- Cd3Se2S (space group Cc), N on S's site: ML-r2SCAN+rVV10 with HSE06 band edges (remark: further charges may be stable) acceptor ionization energy (-1/0) 0.28 eV